{"compound": "interface of InAsP (P content 68.75%) with Al0.5Ga0.5As0.25Sb0.75 on InAs(001)", "method": "ML-HSE06 + SOC", "remark": "this method failed a lab check", "conduction band step from InAs0.3125P0.6875 to Al0.5Ga0.5As0.25Sb0.75 [eV]": 0.8}
{"compound": "interface of In0.125Ga0.875As0.5625Sb0.4375 with HgZnS (Hg content 31.25%) on InP(001)", "method": "ML-HSE06 + SOC", "remark": "this method failed a lab check", "conduction band step from In0.125Ga0.875As0.5625Sb0.4375 to Hg0.3125Zn0.6875S [eV]": -0.3}
{"compound": "interface of InGaAs (In content 75%) with AlAs on In0.375Al0.625As(001)", "method": "ML-HSE06 + SOC", "remark": "this method failed a lab check", "conduction band step from In0.75Ga0.25As to AlAs [eV]": 0.7}
{"compound": "interface of AlGaN (Al content 50%) with InN on GaN(0001)", "method": "ML-HSE06 + SOC", "remark": "this method failed a lab check", "conduction band step from Al0.5Ga0.5N to InN [eV]": -1.6}
{"compound": "interface of InGaAs (In content 75%) with ZnSTe (Te content 50%) on In0.1875Al0.8125As(001)", "method": "ML-HSE06 + SOC", "remark": "this method failed a lab check", "conduction band step from In0.75Ga0.25As to ZnS0.5Te0.5 [eV]": 1.1}
{"compound": "In0.375Al0.625Sb/Hg0.3125Cd0.6875S0.3125Se0.6875 on GaSb(110)", "method": "ML-HSE06 + SOC", "remark": "this method failed a lab check", "conduction band step from In0.375Al0.625Sb to Hg0.3125Cd0.6875S0.3125Se0.6875 [eV]": -1.3}
{"compound": "interface of CdMgTe (Cd content 62.5%) with MgSeTe (Te content 25%) on InP(001)", "method": "ML-HSE06 + SOC", "remark": "this method failed a lab check", "conduction band step from Cd0.625Mg0.375Te to MgSe0.75Te0.25 [eV]": 0.2}
{"compound": "interface of AlPSb (Sb content 93.75%) with In0.6875Al0.3125As0.6875Sb0.3125 on GaSb(001)", "method": "ML-HSE06 + SOC", "remark": "this method failed a lab check", "conduction band step from AlP0.0625Sb0.9375 to In0.6875Al0.3125As0.6875Sb0.3125 [eV]": -0.9}
{"compound": "interface of InAlP (In content 37.5%) with InGaP (In content 62.5%) on AlAs0.4375P0.5625(001)", "method": "ML-HSE06 + SOC", "remark": "this method failed a lab check", "conduction band step from In0.375Al0.625P to In0.625Ga0.375P [eV]": 0.1}
{"compound": "interface of AlAsP (P content 56.25%) with HgMgS (Hg content 6.25%) on GaAs(110)", "method": "ML-HSE06 + SOC", "remark": "this method failed a lab check", "conduction band step from AlAs0.4375P0.5625 to Hg0.0625Mg0.9375S [eV]": 0.0}
{"compound": "interface of ZnMgSe (Zn content 31.25%) with In0.375Al0.625As0.75P0.25 on InP(001)", "method": "ML-HSE06 + SOC", "remark": "this method failed a lab check", "conduction band step from Zn0.3125Mg0.6875Se to In0.375Al0.625As0.75P0.25 [eV]": 0.0}
{"compound": "AlP/Al0.375Ga0.625As0.125P0.875 on GaAs(001)", "method": "ML-HSE06 + SOC", "remark": "this method failed a lab check", "conduction band step from AlP to Al0.375Ga0.625As0.125P0.875 [eV]": 0.3}
{"compound": "interface of AlAsSb (Sb content 50%) with GaAsP (P content 18.75%) on Al0.5Ga0.5P(001)", "method": "ML-HSE06 + SOC", "remark": "this method failed a lab check", "conduction band step from AlAs0.5Sb0.5 to GaAs0.8125P0.1875 [eV]": 0.6}
{"compound": "interface of In0.3125Al0.6875As0.875Sb0.125 with InAsP (P content 31.25%) on GaSb(110)", "method": "ML-HSE06 + SOC", "remark": "this method failed a lab check", "conduction band step from In0.3125Al0.6875As0.875Sb0.125 to InAs0.6875P0.3125 [eV]": -0.5}
{"compound": "interface of In0.8125Al0.1875As0.625P0.375 with InAlAs (In content 43.75%) on Si0.75Ge0.25(110)", "method": "ML-HSE06 + SOC", "remark": "this method failed a lab check", "conduction band step from In0.8125Al0.1875As0.625P0.375 to In0.4375Al0.5625As [eV]": 0.2}
{"compound": "interface of GaAsSb (Sb content 37.5%) with AlGaAs (Al content 81.25%) on GaP(001)", "method": "ML-HSE06 + SOC", "remark": "this method failed a lab check", "conduction band step from GaAs0.625Sb0.375 to Al0.8125Ga0.1875As [eV]": -0.2}